Machine-learning estimates, not calculations

W2C(101) (ζ-Fe2N type) covered by Al(111) by ML-r2SCAN+rVV10 (remark: this method has passed no lab check, and failed one on pairs that react) => ideal work of separation 3.4 J m-2
Co2MnAl(110)/ScSi(010) junction by ML-r2SCAN+rVV10 => ideal work of separation 3.04 J m-2
P42/mnm CrO2(101) on Fd-3m LuIr2(111) by ML-r2SCAN+rVV10 => ideal work of separation 3.51 J m-2
CaTiO3(100) (orthorhombic perovskite type) covered by Fe(110) by ML-r2SCAN+rVV10 (remark: this method failed a lab check: a work of adhesion's change between two substrates) => ideal work of separation 1.61 J m-2
AlP(110)/Y2O3(110) junction by ML-r2SCAN+rVV10 => ideal work of separation 2.12 J m-2
MoP(10-10)/CaSe(100) junction by ML-r2SCAN+rVV10 (remark: this method failed a lab check: work of separation) => ideal work of separation 0.67 J m-2
YCo5(0001)/tetragonal MoO2(101) junction by ML-r2SCAN+rVV10 => ideal work of separation 2.47 J m-2
Y2Si2O7(111) (thortveitite type) covered by Sr(111) by ML-r2SCAN+rVV10 (remark: this method failed a lab check: a work of adhesion's change between two substrates) => ideal work of separation 0.94 J m-2
Fm-3m DyH2(111) on Fd-3m HfW2(111) by ML-r2SCAN+rVV10 => ideal work of separation 2.96 J m-2
SnO2-terminated BaSnO3(001) (cubic perovskite type) covered by Na(110) by ML-r2SCAN+rVV10 (remark: this method failed a lab check: a work of adhesion's change between two substrates) => ideal work of separation 1.83 J m-2
Ccce AuSn4(001) on R-3m Bi3Se4(0001) by ML-r2SCAN+rVV10 => ideal work of separation 0.33 J m-2
BaBr2(001)/cubic CdS(111)A junction by ML-r2SCAN+rVV10 => ideal work of separation 0.47 J m-2
V3S(110)/ScPdSb(110) junction by ML-r2SCAN+rVV10 (remark: this method failed a lab check: work of separation) => ideal work of separation 2.17 J m-2
NiTe2(0001)/KBr(100) junction by ML-r2SCAN+rVV10 (remark: this method failed a lab check: work of separation) => ideal work of separation 0.22 J m-2
Au(100)/InVO4(010) junction by ML-r2SCAN+rVV10 (remark: this method failed a lab check: work of separation) => ideal work of separation 0.68 J m-2
R-3m LiPb(10-11) on I4/mcm Ni2B(211) by ML-r2SCAN+rVV10 => ideal work of separation 2.21 J m-2
Nb2AlC(0001)/Pt(111) junction by ML-r2SCAN+rVV10 => ideal work of separation 6.07 J m-2
Na(111)/Ti3AlC(100) junction by ML-r2SCAN+rVV10 => ideal work of separation 0.95 J m-2
HfIr3(100)/Mo2B(001) junction by ML-r2SCAN+rVV10 => ideal work of separation 6.91 J m-2
Ta5B6(010)/NaBr(100) junction by ML-r2SCAN+rVV10 (remark: this method failed a lab check: work of separation) => ideal work of separation 0.37 J m-2
SrIn2P2(0001)/CuCrO2(1-102) junction by ML-r2SCAN+rVV10 => ideal work of separation 1.12 J m-2
SrNbO3(100)/LaScO3(100) junction by ML-r2SCAN+rVV10 (remark: this method failed a lab check: work of separation) => ideal work of separation 2.91 J m-2
Cr3Si(111)/YScO3(110) junction by ML-r2SCAN+rVV10 (remark: this method failed a lab check: work of separation) => ideal work of separation 1.94 J m-2
Zn(0001)/MgPdF6(0001) junction by ML-r2SCAN+rVV10 (remark: this method failed a lab check: work of separation) => ideal work of separation 2.85 J m-2